Machine-learning estimates for known or invented materials (not simulated directly):

ML-r²SCAN+rVV10 run on C22H22RhN8O6Se2 (P-1) finished: K/G = 2.5
ML-r²SCAN run on Hf3Zr2Fe4Co11Ni10 (P4/mbm, tetragonal) finished: K/G = 2.2
ML-r²SCAN run on CuInGe2 (P4/mmm) finished: K/G = 5.5
ML-r²SCAN run on SrCa5 (I-43m, cubic) finished: K/G = 2.1
ML-r²SCAN run on NiPdCu3 (P-1, triclinic) finished: K/G = 3.1
ML-r²SCAN+rVV10 run on Ba3Te16IrPd6 (I4/mmm, tetragonal) finished: K/G = 2.8
ML-r²SCAN run on GeSrPd4Sn2 (P-6m2, hexagonal) finished: K/G = 2.7
ML-r²SCAN run on BaZn3Au (P21/m, monoclinic) finished: K/G = 4.1
ML-r²SCAN+rVV10 run on Tl5Te2I (I4/mcm) finished: K/G = 1.9
ML-r²SCAN run on CaNi4Au4 (I4/mmm, tetragonal) finished: K/G = 2.8
ML-r²SCAN run on Mg2AgSn (P21/m, monoclinic) finished: K/G = 2.7
ML-r²SCAN run on MgPdSc4 (I4/mcm, tetragonal) finished: K/G = 3.1